Ti2CCl2–monolayer WS2 interface
functional: ML-r2SCAN+rVV10 with HSE06 band edges
remark: this method failed a lab check
Ec − EF at the interface: 0.94 eV

TaSe2–monolayer TiS3 interface
functional: ML-r2SCAN+rVV10 with HSE06 band edges
remark: this method failed a lab check
Ec − EF at the interface: 0.79 eV

TaN (100)–monolayer arsenene interface
functional: ML-r2SCAN+rVV10 with HSE06 band edges
remark: this method failed a lab check
Ec − EF at the interface: 0.57 eV

AuAl2 (111)–monolayer PtTe2 interface
functional: ML-r2SCAN+rVV10 with HSE06 band edges
remark: this method failed a lab check
Ec − EF at the interface: 0.79 eV

monolayer TiS3 on In(001)
functional: ML-r2SCAN+rVV10 with HSE06 band edges
remark: this method failed a lab check
Ec − EF at the interface: 0.19 eV

monolayer antimonene on Ru(10-11)
functional: ML-r2SCAN+rVV10 with HSE06 band edges
remark: this method failed a lab check
Ec − EF at the interface: 0.95 eV

Ti2CCl2–monolayer WSSe (Se side down) interface
functional: ML-r2SCAN+rVV10 with HSE06 band edges
remark: this method failed a lab check
Ec − EF at the interface: 1.45 eV

monolayer MoSe2 on Mg(10-10)
functional: ML-r2SCAN+rVV10 with HSE06 band edges
remark: this method failed a lab check
Ec − EF at the interface: 0.50 eV

monolayer PbI2 on Hf(0001)
functional: ML-r2SCAN+rVV10 with HSE06 band edges
remark: this method failed a lab check
Ec − EF at the interface: 1.18 eV

monolayer WSi2N4 on Fe(110)
functional: ML-r2SCAN+rVV10 with HSE06 band edges
remark: this method failed a lab check
Ec − EF at the interface: 0.93 eV

monolayer ZrNCl on WSi2(110)
functional: ML-r2SCAN+rVV10 with HSE06 band edges
remark: this method failed a lab check
Ec − EF at the interface: 0.14 eV

Co (0001)–monolayer h-BN interface
functional: ML-r2SCAN+rVV10 with HSE06 band edges
remark: this method failed a lab check
Ec − EF at the interface: 2.11 eV

monolayer MoS2 on In(101)
functional: ML-r2SCAN+rVV10 with HSE06 band edges
remark: this method failed a lab check
Ec − EF at the interface: 0.24 eV

Ni (110)–monolayer ZrSe2 interface
functional: ML-r2SCAN+rVV10 with HSE06 band edges
remark: this method failed a lab check
Ec − EF at the interface: 0.35 eV

TaN (110)–monolayer SnS2 interface
functional: ML-r2SCAN+rVV10 with HSE06 band edges
remark: this method failed a lab check
Ec − EF at the interface: 0.64 eV

Cu3Au (111)–monolayer MoSSe (S side down) interface
functional: ML-r2SCAN+rVV10 with HSE06 band edges
remark: this method failed a lab check
Ec − EF at the interface: 0.39 eV

TiN (100)–monolayer WSi2N4 interface
functional: ML-r2SCAN+rVV10 with HSE06 band edges
remark: this method failed a lab check
Ec − EF at the interface: 0.08 eV

Rh (111)–monolayer MoTe2 interface
functional: ML-r2SCAN+rVV10 with HSE06 band edges
remark: this method failed a lab check
Ec − EF at the interface: 0.81 eV

monolayer PdSe2 on CuZn(110)
functional: ML-r2SCAN+rVV10 with HSE06 band edges
remark: this method failed a lab check
Ec − EF at the interface: 0.94 eV

TiTe2–monolayer WSSe (Se side down) interface
functional: ML-r2SCAN+rVV10 with HSE06 band edges
remark: this method failed a lab check
Ec − EF at the interface: 1.63 eV

CoSi2 (111)–monolayer Sb2Te3 interface
functional: ML-r2SCAN+rVV10 with HSE06 band edges
remark: this method failed a lab check
Ec − EF at the interface: -0.03 eV

Cu3Au (111)–monolayer WSi2N4 interface
functional: ML-r2SCAN+rVV10 with HSE06 band edges
remark: this method failed a lab check
Ec − EF at the interface: 1.38 eV

Co (0001)–monolayer PdSe2 interface
functional: ML-r2SCAN+rVV10 with HSE06 band edges
remark: this method failed a lab check
Ec − EF at the interface: 1.05 eV

Mg (10-10)–monolayer PbI2 interface
functional: ML-r2SCAN+rVV10 with HSE06 band edges
remark: this method failed a lab check
Ec − EF at the interface: -0.40 eV

VS2–monolayer GaSe interface
functional: ML-r2SCAN+rVV10 with HSE06 band edges
remark: this method failed a lab check
Ec − EF at the interface: 2.08 eV

Cu (110)–monolayer α-In2Se3 (octahedral In down) interface
functional: ML-r2SCAN+rVV10 with HSE06 band edges
remark: this method failed a lab check
Ec − EF at the interface: -0.49 eV

Sb (0001)–monolayer MoSi2N4 interface
functional: ML-r2SCAN+rVV10 with HSE06 band edges
remark: this method failed a lab check
Ec − EF at the interface: 0.59 eV

Nb (110)–monolayer MoTe2 interface
functional: ML-r2SCAN+rVV10 with HSE06 band edges
remark: this method failed a lab check
Ec − EF at the interface: 0.62 eV

MoSi2 (110)–monolayer α-In2Se3 (tetrahedral In down) interface
functional: ML-r2SCAN+rVV10 with HSE06 band edges
remark: this method failed a lab check
Ec − EF at the interface: 0.15 eV

Ca2N–monolayer InSe interface
functional: ML-r2SCAN+rVV10 with HSE06 band edges
remark: this method failed a lab check
Ec − EF at the interface: 0.37 eV

VSe2–monolayer MoSSe (Se side down) interface
functional: ML-r2SCAN+rVV10 with HSE06 band edges
remark: this method failed a lab check
Ec − EF at the interface: 1.45 eV

Cu (111)–monolayer Bi2Se3 interface
functional: ML-r2SCAN+rVV10 with HSE06 band edges
remark: this method failed a lab check
Ec − EF at the interface: -0.88 eV